Q: What does ML-r2SCAN meta-GGA give for Hf₅C₂ (P3̄m1, #164)?
A: The ρ(300 K) is 65 micro-ohm cm.

Task: estimate the ML-r2SCAN meta-GGA result for Cu₂Si₄Ag₂TeSe (I4/mcm, #140).
Answer: ρ(300 K) 50 micro-ohm cm

Q: What does ML-DFT (PBEsol) give for Ti₆NbMn₂ (C2/m, #12)?
A: The ρ(300 K) is 68 micro-ohm cm.

Task: estimate the ML-r2SCAN meta-GGA result for Ti₄GaB₂ (Cmcm, #63).
Answer: ρ(300 K) 40.3 micro-ohm cm

Task: estimate the ML-r2SCAN meta-GGA result for Zr₆Ta₆Cu₄N₃ (P2₁/m, #11).
Answer: ρ(300 K) 98 micro-ohm cm

Task: estimate the ML-DFT (PBEsol) result for Na₄Pt₂Mo (C2/c, #15).
Answer: ρ(300 K) 44.0 micro-ohm cm

Task: estimate the ML-DFT (PBEsol) result for MnFe6Co2 (C2/m).
Answer: ρ(300 K) 11.1 micro-ohm cm

Task: estimate the ML-r2SCAN meta-GGA result for TmZnIn (Cccm, #66).
Answer: ρ(300 K) 22.7 micro-ohm cm